Output of a DFT surrogate

ML-r2SCAN+rVV10 predicts that ML MoS₂ on a Cu (111) electrode has a unrelaxed work of separation of 1.0 J/m².
ML-r2SCAN+rVV10 predicts that monolayer WSi2N4 on Mg(0001) has a unrelaxed work of separation of 0.2 J/m².
ML-r2SCAN+rVV10 gives ML WSi₂N₄ on a Nb (110) electrode a unrelaxed work of separation of 0.5 J/m².
ML-r2SCAN+rVV10 predicts that ML ZrS₃ on a Pd (100) electrode has a unrelaxed work of separation of 2.3 J/m².
ML-r2SCAN+rVV10 predicts that ML SnO on a Ga (010) electrode has a unrelaxed work of separation of 1.0 J/m².
ML-r2SCAN+rVV10 predicts that ML ZrSe₂ on a Tl (10-10) electrode has a unrelaxed work of separation of 0.5 J/m².
ML-r2SCAN+rVV10 gives ML WSe₂ on a NiAl (110) electrode a unrelaxed work of separation of 0.6 J/m².
ML-r2SCAN+rVV10 gives ML MoSe₂ on a Cu (100) electrode a unrelaxed work of separation of 1.0 J/m².
ML-r2SCAN+rVV10 gives ML BiOCl on an Ir (111) electrode a unrelaxed work of separation of 0.4 J/m².
ML-r2SCAN+rVV10 predicts that ML MoSSe (Se side down) on a Sc (0001) electrode has a unrelaxed work of separation of 2.0 J/m².
ML-r2SCAN+rVV10 predicts that ML WSi₂N₄ on a Mg (10-10) electrode has a unrelaxed work of separation of 0.2 J/m².
ML-r2SCAN+rVV10 gives monolayer α-In2Se3 (octahedral In down) on CoSi2(110) a unrelaxed work of separation of 2.0 J/m².